Machine-learning estimates, not calculations

molybdenite (MoS2) (P63/mmc, no. 194), Nb-vacancy pair (Nb_Mo–V_S) by surrogate HSE06 hybrid DFT -> Eb for Nb_Mo^- + V_S^- ⇌ (Nb_Mo-V_S)^2- (positive = bound) -0.51 eV
GaN, Si-Be pair (Si_Ga–Be_i) by estimated HSE06 hybrid DFT -> Eb for p-type limit, EF = Ev (positive = bound) -0.97 eV
α-Al2O3 (R-3c, no. 167), Sn-O pair (Sn_Al–O_i) by estimated HSE06 hybrid DFT -> Eb for Sn_Al^+ + O_i^0 ⇌ (Sn_Al-O_i)^+ (positive = bound) -0.01 eV
beta-Ga2O3 (C2/m, no. 12), Si-Fe pair (Si_Ga–Fe_i) by estimated HSE06 hybrid DFT -> Eb for neutral defects (positive = bound) -0.07 eV
cubic In2O3, Ga-Mn pair (Ga_In–Mn_In) by ML-estimated HSE06 hybrid DFT -> Eb for Ga_In^0 + Mn_In^0 ⇌ (Ga_In-Mn_In)^0 (positive = bound) 0.01 eV
4H-SiC, Cl-K pair (Cl_C–K_i) by estimated HSE06 hybrid DFT -> Eb for Cl_C^- + K_i^+ ⇌ (Cl_C-K_i)^0 (positive = bound) 1.13 eV
cassiterite (SnO2), Li-Cu pair (Li_Sn–Cu_i) by estimated HSE06 hybrid DFT -> Eb for p-type limit, EF = Ev (positive = bound) 1.47 eV
Si, As-Mn pair (As_Si–Mn_i) by estimated HSE06 hybrid DFT -> Eb for neutral defects (positive = bound) 0.36 eV